Machine-learning estimates, not calculations

At the surrogate r2SCAN level, migration of the Fe interstitial in Sc2O3 (Ia-3) (bixbyite, doubly positive) shows a migration barrier of 1.49 eV.

According to ML-HSE06, a N–H defect pair (N(i)–H(i)) in wurtzite ZnO (P63mc) (remark: shallow levels aren't counted) has an Ec − ε(2+/+) of 2.19 eV.

According to estimated HSE06, a N–In defect pair (N(O)–In(Hf)) in HfZrO4 (Pc) (ordered alloy phase) (remark: shallow levels aren't counted) has an ε(0/2-) − Ev of 2.18 eV.

At the ML-predicted HSE06 level, a Mn–Ge defect pair (Mn(W)–Ge(W)) in 2H-WSe2 shows an association energy (positive means attraction) for Ge(W)^{-} + Mn(W)^{+} -> (Ge(W)–Mn(W))^{0} of 0.39 eV.

At the ML-predicted HSE06 level, a H–Sr defect pair (H(i)–Sr(In)) in CuAu-I ordered InGaAs2 (ordered alloy phase) shows an association energy (positive means attraction) for Sr(In)^{-} + H(i)^{+} -> (Sr(In)–H(i))^{0} of 0.6 eV.

At the ML-estimated HSE06 level, a Zr–Si defect pair (Zr(Mo)–Si(Mo)) in 2H-MoS2 (P63/mmc) shows an association energy (positive means attraction) for Si(Mo)^{0} + Zr(Mo)^{2-} -> (Si(Mo)–Zr(Mo))^{2-} of 0.26 eV.

According to ML-predicted HSE06, a W–B defect pair (W(Zr)–B(Zr)) in monoclinic ZrO2 (P21/c) (remark: shallow levels aren't counted) has an ε(+/0) − Ev of 3.31 eV.

At the ML-HSE06 level, a C–C defect pair (C(O)–C(In)) in cubic In2O3 shows an association energy (positive means attraction) for neutral pair from neutral constituents of 3.28 eV.

At the ML-predicted HSE06 level, a H–Ge defect pair (H(i)–Ge(Si)) in 3C-SiC shows an association energy (positive means attraction) for EF at the CBM of -0.09 eV.

According to ML-HSE06, a Te–Cd defect pair (Te(O)–Cd(Ge)) in α-quartz GeO2 has an association energy (positive means attraction) for EF at midgap of 2.32 eV.

At the ML-HSE06 level, an Y–Se defect pair (Y(Ga)–Se(As)) in ZB GaAs shows an association energy (positive means attraction) for neutral pair from neutral constituents of 0.21 eV.

According to surrogate HSE06, a Cu–vacancy defect pair (Cu(i)–V(Si)) in α-quartz SiO2 has an association energy (positive means attraction) for V(Si)^{-} + Cu(i)^{+} -> (V(Si)–Cu(i))^{0} of 4.48 eV.

According to ML-HSE06, Ca on Al's site next to interstitial Na in alpha-Al2O3 (R-3c) has an association energy (positive means attraction) for neutral pair from neutral constituents of 7.62 eV.

At the ML-estimated HSE06 level, a Te–Na defect pair (Te(O)–Na(Mg)) in rock-salt MgO (remark: shallow levels aren't counted) shows an ε(2+/+) − Ev of 0.96 eV.

According to ML-predicted HSE06, an O–Cu defect pair (O(i)–Cu(i)) in monoclinic HfO2 (remark: shallow levels aren't counted) has an Ec − ε(2+/0) of 3.82 eV.

According to surrogate HSE06, Al migration by the vacancy mechanism in ZnS (F-43m) (zinc-blende, on Zn's site, paired with a vacancy of Zn, charge -1) has a migration barrier of 1.61 eV.